ML-r²SCAN gives one strontium and one titanium atom with their lattice sites swapped in SrTiO$_{3}$ (STO) (space group Pnma) (charge: 0) an energy to exchange two nearby atoms of 5.72 eV.

ML-r²SCAN gives Ba2SrOsO6 (space group I4/m) a shear modulus of 37.1 GPa.

ML-r²SCAN with HSE06 band edges predicts that ZrGa in contact with ZnS(110) (remark: this method failed a lab check) has an electron barrier of 1.11 eV.

ML-HSE06 predicts that Gd on Li's site in Li2Pt(IO3)6 (space group P3) (remark: further charges may be stable; 4f levels left out) has a transition level above valence band (0/-1) of 2.75 eV.

ML-r²SCAN+rVV10 predicts that CoSbTe (space group P2/m) has a bulk modulus of 101 GPa.

ML-r²SCAN on a learned potential's paths predicts that O migration by the vacancy mechanism in Sc2MoO6 (space group P21/c) (charge: 2, path: the easiest) has a migration barrier of 0.89 eV.

ML-r²SCAN+rVV10 gives La(111) on V-ended V2AlC(0001) (211 MAX structure) (remark: this method failed a lab check) a work of separation of 3.00 J/m².

ML-r²SCAN predicts that a dilute Sr solute in Ti (space group P63/mmc) has a heat of solution from its element of 3.34 eV.

ML-r²SCAN predicts that Ge$_{2}$Ni$_{9}$Si (space group P4/mmm) has a formation energy of -0.30 eV per atom.

ML-r²SCAN+rVV10 predicts that Sn2SbSe4 (space group Fdd2) has a plasma frequency of 2.10 eV.

ML-r²SCAN predicts that HfPd$_{3}$ in contact with Cd$_{2}$SeTe(110) has an interface energy of 1.06 J/m².

ML-r²SCAN gives Mg3La on InAs(001) an interface energy of -1.24 J/m².